formula & theory & remark & interface separation energy [J/m^2] \\
\hline
CuPd(110)/RhSi(001) interface & ML-r2SCAN+rVV10 & this method failed a lab check & 3.34 \\
Zr(0001) on MoO2(−101) (tugarinovite structure) & ML-r2SCAN+rVV10 & this method failed a lab check & 4.00 \\
V(110) on NbB(010) (CrB structure) & ML-r2SCAN+rVV10 & this method failed a lab check & 4.90 \\
TiN(001) on B-ended VB2(0001) (aluminium diboride structure) & ML-r2SCAN+rVV10 & this method failed a lab check & 2.42 \\
Pt3Sn(111)/V2C(110) interface & ML-r2SCAN+rVV10 & this method failed a lab check & 4.09 \\
Bi(0001) on MgTiO3(0001) (ilmenite structure) & ML-r2SCAN+rVV10 & this method failed a lab check & 0.39 \\
Ba(110) on SrMoO4(001) (scheelite structure) & ML-r2SCAN+rVV10 & this method failed a lab check & 1.01 \\
Pt(111)/Mo2N(001) interface & ML-r2SCAN+rVV10 & this method failed a lab check & 4.00 \\
Cu3Au(111) on NaCl(001) (rock salt structure) & ML-r2SCAN+rVV10 & this method failed a lab check & 0.40 \\
Rh(001) on ZrSi(210) (FeB structure) & ML-r2SCAN+rVV10 & this method failed a lab check & 4.94 \\
Rh(001)/V-terminated VB2(0001) interface & ML-r2SCAN+rVV10 & this method failed a lab check & 6.32 \\
Ce(001) on LiAlO2(100) (γ-LiAlO2 structure) & ML-r2SCAN+rVV10 & this method failed a lab check & 0.81 \\
NiAl(110)/rutile-type TiO2(100) interface & ML-r2SCAN+rVV10 & this method failed a lab check & 0.83 \\
Ru(0001)/Al-terminated Ti2AlN(0001) interface & ML-r2SCAN+rVV10 & this method failed a lab check & 4.78 \\
Ba(110)/TaSi2(0001) interface & ML-r2SCAN+rVV10 & this method failed a lab check & 1.78 \\
Ir(111)/Ta2Si(112) interface & ML-r2SCAN+rVV10 & this method failed a lab check & 5.31 \\
La(111)/Sr-terminated SrHfO3(101) interface & ML-r2SCAN+rVV10 & this method failed a lab check & 1.25 \\
Os(0001)/N-terminated tungsten carbide-type TaN(0001) interface & ML-r2SCAN+rVV10 & this method failed a lab check & 3.75 \\
Al(111)/CoSi2(111) interface & ML-r2SCAN+rVV10 & this method failed a lab check & 2.47 \\
Ir(111)/MgF2(110) interface & ML-r2SCAN+rVV10 & this method failed a lab check & 0.57 \\
Cd(0001) on MoC(10−11) (tungsten carbide structure) & ML-r2SCAN+rVV10 & this method failed a lab check & 1.95 \\
Sn(100)/ScN(001) interface & ML-r2SCAN+rVV10 & this method failed a lab check & 0.85 \\
K(110)/B-terminated HfB2(0001) interface & ML-r2SCAN+rVV10 & this method failed a lab check & 1.99 \\
Cr(110)/LaScO3(001) interface & ML-r2SCAN+rVV10 & this method failed a lab check & 2.12 \\
Tl(0001) on Y2SiO5(−111) (X2 oxyorthosilicate structure) & ML-r2SCAN+rVV10 & this method failed a lab check & 0.58 \\
Pt(001) on TaN(10−11) (ε-TaN structure) & ML-r2SCAN+rVV10 & this method failed a lab check & 4.25 \\
Na(110) on ZrO2(111) (baddeleyite structure) & ML-r2SCAN+rVV10 & this method failed a lab check & 0.59 \\
Pt(001)/MgTiO3(10−14) interface & ML-r2SCAN+rVV10 & this method failed a lab check & 1.13 \\
In(101)/B-terminated TiB2(0001) interface & ML-r2SCAN+rVV10 & this method failed a lab check & 2.42 \\
W(110)/Si-terminated Mo3Si(110) interface & ML-r2SCAN+rVV10 & this method failed a lab check & 4.65 \\
Fe(110)/CaWO4(001) interface & ML-r2SCAN+rVV10 & this method failed a lab check & 1.12 \\
CuAu(101)/MgB2(10−11) interface & ML-r2SCAN+rVV10 & this method failed a lab check & 2.56 \\